A fitted model's guesses for materials that may not exist:

Calculations on Bi2NiPdO6 [No. 14] with ML-r2SCAN yield an average lattice thermal conductivity κL at room temperature without isotope scattering (Boltzmann transport equation, r2SCAN) of 3.3 W/m-K.

Calculations on the Cd0.9375Zn0.0625Se/magnesium selenide interface, pseudomorphic on Cd0.375Mg0.625S0.125Se0.6875Te0.1875(001) with ML-HSE06 + spin-orbit coupling (remark: this method failed a lab check) yield a valence band offset of Zn0.0625Cd0.9375Se with respect to MgSe of 0.77 eV.

With ML-r²SCAN on a learned potential's paths, we obtain for vacancy-mediated S self-diffusion in La3FeInS7 [No. 173] (ion charge: -2, path: the easiest) a migration energy of 0.75 eV.

Calculations on the interface between niobium monoboride and AlGaSb2(110) with ML-r²SCAN with HSE06 band edges (remark: this method failed a lab check) yield a barrier height ΦBn of 0.39 eV.

With ML-r²SCAN on a learned potential's paths, we obtain for Be migration by the vacancy mechanism in BeTe [R3m] (charge: 2, path: the easiest) a migration energy of 1.58 eV.

Calculations on Cs3Ba3LaGaS4Br7 [No. 62] (at 300 kelvin) with ML-r²SCAN+rVV10 yield a lattice thermal conductivity κ_pure of isotopically pure material of 0.39 W/m-K.

Calculations on a neutral Ag vacancy in AgInTe2 [I-42d] (Ag-rich) with ML-r²SCAN+rVV10 yield a formation energy E_f of 0.42 eV.

With ML-r²SCAN, from the Fermi surface, we obtain for Co2Al9 [No. 14] a mean plasma frequency of 3.15 eV.

With ML-r2SCAN, we obtain for TiPt15 [No. 58] a formation energy from the elements of -0.24 eV/atom.

Calculations on La3CrCoGeS9 [No. 2] with ML-r2SCAN yield a high-frequency dielectric constant ε∞ (r2SCAN) of 7.83.

With ML-r²SCAN+rVV10, we obtain for K6Ca6SnAs2 [No. 13] a shear modulus μ of 5.1 GPa.

Calculations on cubic cuprous oxide (110)/orthorhombic cadmium diphosphide (100) with ML-r²SCAN+rVV10 with HSE06 band edges yield a valence band offset of Cu2O with respect to CdP2 of 0.09 eV.

With ML-r2SCAN, we obtain for V_Y× in YZr2Sc4Bi2Ru4 [No. 12] (yttrium-rich environment) a formation energy E_f of 2.62 eV.

Calculations on CoAl(110) on ThO2(111) (fluorite structure) with ML-r²SCAN+rVV10 with HSE06 band edges yield a barrier height ΦBn of 2.44 eV.

With ML-r2SCAN, we obtain for LuGaO3 [No. 148] (temperature: 300) an average lattice thermal conductivity κL at room temperature without isotope scattering (Boltzmann transport equation, r2SCAN) of 7.3 W/m-K.

Calculations on Y5Co3C4(100) [No. 127] with ML-r2SCAN yield a work function φ of 3.23 eV.

With ML-r²SCAN with HSE06 band edges, we obtain for the interface between Zr2Ag and 4H-SiC(0001) (remark: this method failed a lab check) a barrier height ΦBn of 1.27 eV.

Calculations on the (210) surface of CuAgGe [Pnma] with ML-r2SCAN yield a work function φ of 4.54 eV.

With ML-r²SCAN+D3, we obtain for a-Ga0.11Si0.12Te0.77 (remark: a learned potential made the glass) an energy of formation per atom of -0.02 eV/atom.

Calculations on the (100) surface of CaP2O4 [P42/mbc] with ML-r2SCAN yield a valence band maximum below the vacuum level of 6.30 eV.

Calculations on Al2Se2S [No. 169] with ML-r²SCAN+rVV10 yield an estimated bandgap energy of 3.09 eV.

Calculations on SrCaMg16Ag [No. 107] with ML-r2SCAN yield a shear modulus μ of 20.1 GPa.

With ML-HSE06, we obtain for Ba24VSi7O40 [No. 119] an estimated bandgap energy of 2.93 eV.

With ML-r²SCAN+rVV10, we obtain for ZnGa2SiP4(010) [No. 7] a valence band maximum below the vacuum level of 5.55 eV.

With ML-r²SCAN with HSE06 band edges, we obtain for ErH2 on diamond(110) (remark: this method failed a lab check; 4f levels left out) a barrier height ΦBn of 4.28 eV.

Calculations on a neutral S vacancy in TmBiS3 [R3m] (S-rich) with ML-r²SCAN+rVV10 yield a formation energy E_f of 2.36 eV.

With ML-RPBE, we obtain for ThNiSi(201) [No. 62] an energy of hydrogen adsorption with the revised Perdew–Burke–Ernzerhof (RPBE) functional of -0.65 eV.

With ML-r2SCAN, we obtain for HfSc deposited on a-ZrO2 (remark: a learned potential made the glass) a work per unit area to separate the interface without relaxation of 4.75 J m-2.

With ML-r2SCAN, we obtain for Ta2NbBi3S12 [No. 52] an average lattice thermal conductivity κL at room temperature without isotope scattering (Boltzmann transport equation, r2SCAN) of 1.37 W/m-K.

With ML-r²SCAN+rVV10, we obtain for orthorhombic germanium monosulfide (100) on a cubic magnesium ditelluride (100) substrate (remark: this method failed a lab check) an ideal work of separation of 0.28 J m-2.

With ML-HSE06, we obtain for CuV(PO4)2 [No. 46] an estimated bandgap energy of 2.26 eV.

With ML-r²SCAN+rVV10 with HSE06 band edges, we obtain for monolayer SnSe2 on Td-WTe2 (remark: this method failed a lab check) a barrier height ΦBn of 0.21 eV.